Estimates from a network trained on simulations for known or invented materials (not calculations).

Within ML-r2SCAN+rVV10 with HSE06 band edges, Ge2ON2(100) [Cmc2_1]/BiGaO3(001) [Pcca] is found to have a conduction band step from BiGaO3 to Ge2ON2 of 0.67 eV. Bi2MoO6(100) [Pca2_1]/B6P(10-11) [R-3m] was studied in ML-r2SCAN+rVV10 with HSE06 band edges, where its conduction band step from B6P to Bi2MoO6 equals -1.64 eV. R-3m GeSb2Te4(0001) on Pnma PbBr2(001) was studied in ML-r2SCAN+rVV10 with HSE06 band edges, where its conduction band step from PbBr2 to GeSb2Te4 equals -1.20 eV. Within ML-r2SCAN+rVV10 with HSE06 band edges, P21/c Bi2O3(010) on P3221 SiO2(01-11) is found to have a conduction band step from SiO2 to Bi2O3 of -2.26 eV. Within ML-r2SCAN+rVV10 with HSE06 band edges, Ba2ZnAs2(110) [Ibam]/ZrS2(0001) [P-3m1] is found to have a conduction band step from ZrS2 to Ba2ZnAs2 of 0.73 eV. BaCu4S3(010) [Cmcm]/GaN(10-10) [P6_3mc] was studied in ML-r2SCAN+rVV10 with HSE06 band edges, where its conduction band step from GaN to BaCu4S3 equals -0.92 eV. CrGeTe3(0001) [R-3]/Al4C3(0001) [R-3m] was studied in ML-r2SCAN+rVV10 with HSE06 band edges, where its conduction band step from Al4C3 to CrGeTe3 equals -1.50 eV. Within ML-r2SCAN+rVV10 with HSE06 band edges, I-42d MgGeP2(100) on Pm-3m CsPbCl3(110) is found to have a conduction band step from CsPbCl3 to MgGeP2 of 0.62 eV. Within ML-r2SCAN+rVV10 with HSE06 band edges, Pnma YFeO3(001) on F-43m GaN(110) is found to have a conduction band step from GaN to YFeO3 of -0.06 eV. Within ML-r2SCAN+rVV10 with HSE06 band edges, Amm2 BaTiO3(100) on P63mc MgTe(10-10) is found to have a conduction band step from MgTe to BaTiO3 of -2.34 eV. I4/mmm SrO2(001) on I4/mmm CaO2(001) was studied in ML-r2SCAN+rVV10 with HSE06 band edges, where its conduction band step from CaO2 to SrO2 equals -0.11 eV. Within ML-r2SCAN+rVV10 with HSE06 band edges, In6S7(101) [P2_1/m]/MoSe2(0001) [P6_3/mmc] is found to have a conduction band step from MoSe2 to In6S7 of -0.26 eV. Within ML-r2SCAN+rVV10 with HSE06 band edges, AlAsO4(01-12) [P3_121]/BaMg2Sb2(0001) [P-3m1] is found to have a conduction band step from BaMg2Sb2 to AlAsO4 of 0.55 eV. Within ML-r2SCAN+rVV10 with HSE06 band edges, P63/mmc BaAgP(0001) on P42/mnm TiO2(110) is found to have a conduction band step from TiO2 to BaAgP of 0.48 eV. Within ML-r2SCAN+rVV10 with HSE06 band edges, Al2O3(01-12) [R-3c]/ScAl3N4(010) [Cm] [wurtzite (11-20)] is found to have a conduction band step from ScAl3N4 to Al2O3 of 1.58 eV. Within ML-r2SCAN+rVV10 with HSE06 band edges, ZnS(110) [F-43m]/InN(10-10) [P6_3mc] is found to have a conduction band step from InN to ZnS of 2.54 eV. C2/m Ga2O3(100) on Fd-3m Ge(110), fit 2 was studied in ML-r2SCAN+rVV10 with HSE06 band edges, where its conduction band step from Ge to Ga2O3 equals 0.16 eV. Within ML-r2SCAN+rVV10 with HSE06 band edges, SnNb2O6(100) [C2/c]/SnO2(110) [P4_2/mnm] is found to have a conduction band step from SnO2 to SnNb2O6 of 2.16 eV. P212121 GeF2(100) on P42/nmc ZrO2(001) was studied in ML-r2SCAN+rVV10 with HSE06 band edges, where its conduction band step from ZrO2 to GeF2 equals 1.31 eV. Within ML-r2SCAN+rVV10 with HSE06 band edges, SrTiN2(001) [P4/nmm]/AlGaAs2(100) [P-4m2] [zincblende (110)] is found to have a conduction band step from AlGaAs2 to SrTiN2 of 0.48 eV. LaOF(101) [P4/nmm]/BeSe(110) [F-43m] was studied in ML-r2SCAN+rVV10 with HSE06 band edges, where its conduction band step from BeSe to LaOF equals 0.93 eV. BeO(10-10) [P6_3mc]/Rb2O(100) [Fm-3m] was studied in ML-r2SCAN+rVV10 with HSE06 band edges, where its conduction band step from Rb2O to BeO equals 0.67 eV. Within ML-r2SCAN+rVV10 with HSE06 band edges, CaTiO3(010) [Pnma]/Ba2CaWO6(112) [I4/m] is found to have a conduction band step from Ba2CaWO6 to CaTiO3 of -0.14 eV. P212121 BaGeO3(001) on Pnma Ca2Ge(100) was studied in ML-r2SCAN+rVV10 with HSE06 band edges, where its conduction band step from Ca2Ge to BaGeO3 equals -0.25 eV.